# A fitted model's guesses for materials that may not exist (not first-principles results)

1. MgLaGa₃S₇ (P2₁): ML-r2SCAN largest thickness coupling k2 1.8 %